Estimates, from a fitted model

# ML-estimated formation enthalpy [eV/at.]; ML-estimated thermal conductivity κ [W m⁻¹ K⁻¹]; ML-estimated bulk modulus [gigapascals]; ML-estimated Debye temperature [K]; ML-estimated temperature of fusion [kelvins]
Ni4Pt: -0.08, 99, 200, 377, 1694
Cu3Te2Au: -0.12, 0.87, 61, 184, 1095
SO(P2O7): -1.98, 3.29, 30, 400, 615
Ni3P2: -0.53, 20.2, 180, 407, 1380
Ce3Lu6O17Zr: -3.82, 3.16, 150, 406, 2324
La6H19: -0.58, 4.67, 71, 393, 1310
CrF6 (chromium hexafluoride): -2.03, 1.57, 11, 226, 259
P2Sn (Pnma, No. 62): -0.14, 5.9, 43, 296, 922
PrMgP4Ru2Rh: -0.93, 7.9, 140, 384, 1739
Ba4OP2 (I4/mmm, No. 139): -1.64, 0.85, 42, 206, 1502
As2C2O: 0.13, 5.5, 10, 179, 577
Nb8.5Ni4.5 (R-3m, No. 166): -0.15, 13.0, 210, 362, 1775
AlNi2Tm2 (Immm, No. 71): -0.57, 21.4, 90, 272, 1410
Sc2SnO: -2.05, 16.5, 100, 370, 1919
DyOF (dysprosium oxyfluoride): -4.22, 5.1, 140, 403, 2429
Co0.73Al2.27In4: -0.07, 32.1, 68, 240, 724
As4Ca4O23P2Zr2: -2.70, 2.38, 100, 471, 1585
Cs1.99Rb0.01SO4: -2.11, 0.93, 24, 201, 1016
Bi6I13: -0.37, 0.58, 14, 105, 659
CaCeO3 (Pnma, No. 62): -3.56, 4.30, 120, 455, 2204
Ir4Nd3: -0.67, 9.0, 130, 193, 1745
CCl2Cr2: -0.78, 4.85, 49, 311, 1182
Cl6LuNaRb2: -2.44, 0.99, 22, 197, 1065
In3O5: -1.89, 14.4, 190, 419, 2180